ML estimates for possibly hypothetical materials (not calculations):

[ML-r²SCAN] MoRe in contact with a-SiO2 (remark: a learned potential made the glass; this method failed a lab check): effective workfunction Φ_eff = 4.03 eV
[ML-r²SCAN] Ta3Zn in contact with a-HfO2 (remark: a learned potential made the glass; this method failed a lab check): effective workfunction Φ_eff = 3.77 eV
[ML-r²SCAN] Mn3Pd in contact with a-ZrO2 (remark: a learned potential made the glass; this method failed a lab check): effective workfunction Φ_eff = 4.34 eV
[ML-r²SCAN] crystalline HfWC2 on amorphous ZrO2 with 4.5 O/nm² between them (remark: a learned potential made the glass; this method failed a lab check): effective workfunction Φ_eff = 3.74 eV
[ML-r²SCAN] AuW in contact with a-ZrO2 (remark: a learned potential made the glass; this method failed a lab check): effective workfunction Φ_eff = 4.38 eV
[ML-r²SCAN] crystalline MoWC2 on amorphous ZrO2 with 2 O/nm² between them (remark: a learned potential made the glass; this method failed a lab check): effective workfunction Φ_eff = 4.66 eV
[ML-r²SCAN] Ir3Nb in contact with a-Al2O3 (remark: a learned potential made the glass; this method failed a lab check): effective workfunction Φ_eff = 4.64 eV
[ML-r²SCAN] crystalline Ti3AlN4 in contact with a-HfSiO4 (remark: a learned potential made the glass; this method failed a lab check): effective workfunction Φ_eff = 3.85 eV
[ML-r²SCAN] MgPt in contact with a-ZrO2, with 4.5 interfacial O atoms per nm² (remark: a learned potential made the glass; this method failed a lab check): effective workfunction Φ_eff = 4.39 eV
[ML-r²SCAN] IrCa in contact with a-HfO2 (remark: a learned potential made the glass; this method failed a lab check): effective workfunction Φ_eff = 3.35 eV
[ML-r²SCAN] crystalline TaTc in contact with a-ZrO2, with 4.5 interfacial O atoms per nm² (remark: a learned potential made the glass; this method failed a lab check): effective workfunction Φ_eff = 4.00 eV
[ML-r²SCAN] crystalline W3TiN4 in contact with a-HfO2, with 2 interfacial O atoms per nm² (remark: a learned potential made the glass; this method failed a lab check): effective workfunction Φ_eff = 4.20 eV
[ML-r²SCAN] crystalline Mo3NbN4 on amorphous Al2O3 (remark: a learned potential made the glass; this method failed a lab check): effective workfunction Φ_eff = 3.59 eV
[ML-r²SCAN] crystalline NbZrN2 on amorphous SiO2 (remark: a learned potential made the glass; this method failed a lab check): effective workfunction Φ_eff = 3.89 eV
[ML-r²SCAN] Nb3Mo in contact with a-HfO2 (remark: a learned potential made the glass; this method failed a lab check): effective workfunction Φ_eff = 3.76 eV
[ML-r²SCAN] GaTa in contact with a-SiO2 (remark: a learned potential made the glass; this method failed a lab check): effective workfunction Φ_eff = 4.34 eV
[ML-r²SCAN] La on amorphous ZrO2 (remark: a learned potential made the glass; this method failed a lab check): effective workfunction Φ_eff = 3.60 eV
[ML-r²SCAN] HfW on amorphous Al2O3 with 2 O/nm² between them (remark: a learned potential made the glass; this method failed a lab check): effective workfunction Φ_eff = 3.79 eV
[ML-r²SCAN] crystalline TaZr on amorphous HfO2 (remark: a learned potential made the glass; this method failed a lab check): effective workfunction Φ_eff = 3.60 eV
[ML-r²SCAN] IrTi in contact with a-SiO2 (remark: a learned potential made the glass; this method failed a lab check): effective workfunction Φ_eff = 3.95 eV
[ML-r²SCAN] Ru3Sr in contact with a-Al2O3, with 2 interfacial O atoms per nm² (remark: a learned potential made the glass; this method failed a lab check): effective workfunction Φ_eff = 3.34 eV
[ML-r²SCAN] RhW in contact with a-ZrO2, with 4.5 interfacial O atoms per nm² (remark: a learned potential made the glass; this method failed a lab check): effective workfunction Φ_eff = 4.62 eV
[ML-r²SCAN] Ag3Cu on amorphous HfO2 (remark: a learned potential made the glass; this method failed a lab check): effective workfunction Φ_eff = 4.03 eV
[ML-r²SCAN] largely disordered Zr3Ti in contact with a-Al2O3, with 4.5 interfacial O atoms per nm² (remark: a learned potential made the glass; this method failed a lab check): effective workfunction Φ_eff = 3.56 eV